Estimates, from a fitted model

For each compound: ML-estimated bandgap [electron volts]; ML-estimated bulk modulus [gigapascals]; ML-estimated thermal conductivity k [W m⁻¹ K⁻¹]; ML-estimated linear coefficient of thermal expansion [10⁻⁶ K⁻¹]; ML-estimated Young's modulus [GPa]
Fe0.92Cr0.08ClO is 2.21, 34, 6.6, 15, 51
LiY0.99Ni0.01F4 is 9.27, 80, 5.7, 12, 90
Co0.1Zn0.9TiO3 is 2.88, 180, 3.1, 9, 200
Ag3Cd2Al3S8 is 2.79, 62, 0.78, 5.6, 54
CuMg0.97Mn0.03O2 is 1.82, 140, 8, 11, 210
Ba7Cd4SiSe13 is 2.37, 40, 0.58, 15, 50
Rb0.15Ag0.85LuO2 is 3.39, 120, 2.9, 7.6, 110
Cr0.5Cu2P0.5S3 is 1.49, 79, 1.5, 10, 90
CoNa2O2 is 1.98, 59, 3.9, 22, 72
Al1.37RuGa1.63 is 0.48, 120, 7.1, 11, 180
Cu3Cd2Al3S8 (F-43m) is 2.68, 79, 1.9, 7.3, 74
ZrSSe0.75Te0.25 is 0.85, 38, 3.4, 12, 57
In0.13Ga0.87Sb is 0.59, 55, 9, 6.5, 76
Cd0.25Ca0.75O is 4.29, 120, 7.1, 13, 180
Co0.25Fe0.75SbS is 0.21, 100, 4.0, 11, 190
Ca3B2Sb4 is 0.91, 42, 3.3, 13, 60